Estimated by a model fitted to DFT

At the ML-estimated r2SCAN+rVV10 level, cubic LaSe(100)/γ′-Cu₃Al(001) shows a work of separation W_sep of 1.65 J m-2. At the ML-estimated r2SCAN+rVV10 level, NaCl-type HoS(100)/cubic Laves phase HfMo₂(100) shows a work of separation W_sep of 2.54 J m-2. According to ML-estimated r2SCAN+rVV10, orthorhombic TlI(010)/cubic Na₂Se(110) has a work of separation W_sep of 0.42 J m-2. According to ML-estimated r2SCAN+rVV10, P63/mmc Ti(10-11) on Fd-3m ZrW2(110) has a work of separation W_sep of 5.1 J m-2. At the ML-estimated r2SCAN+rVV10 level, CaCu5-type ThIr₅(11-21)/cubic YbHg(111) shows a work of separation W_sep of 2.95 J m-2. At the ML-estimated r2SCAN+rVV10 level, Fd-3m SrPd2(111) on Ibam SiS2(100) (remark: this method failed a lab check: work of separation) shows a work of separation W_sep of 0.8 J m-2. According to ML-estimated r2SCAN+rVV10, W(110) on a TaSi₂(10−11) substrate (remark: this method has passed no lab check, and failed one on pairs that react) has a work of separation W_sep of 4.53 J m-2. According to ML-estimated r2SCAN+rVV10, hexagonal Ta₂GaC(0001)/cubic Na₂S(111) (remark: this method failed a lab check: work of separation) has a work of separation W_sep of 0.95 J m-2.